# Approximate values from a learned model for known or invented materials (not calculations)

When the V_Y defect in ScYO3 (R-3c, No. 167) (in the growth environment that most promotes this defect) is calculated with ML-r²SCAN with HSE06 band edges (remark: further charges may be stable), the formation energy with Fermi level at valence band top (charge +1) is 4.33 eV. We ran ML-r²SCAN shifted to the HSE06 gap on Sr21Tm8Fe3Br24O24 (Pnma, No. 62) and found that its birefringence at long wavelengths is 0.0192. We ran ML-r2SCAN on Mg3Al2Ru (P4/mmm) and found that its width of hyperbolic range is 0.000 eV. When MoNi3 (Pmmn) is calculated with ML-r2SCAN, the reflectance (450 nm) is 67.8 %.